Estimates from a network trained on simulations for real and hypothetical materials.

Q: What does ML-HSE06 give for CuScHf₂N₄ in P6₃/mmc, No. 194?
A: The predicted E_gap is 1.98 eV.

Task: estimate the ML-HSE06 result for CsAlSi₃O₈ in P1̄, No. 2.
Answer: predicted E_gap 6.72 eV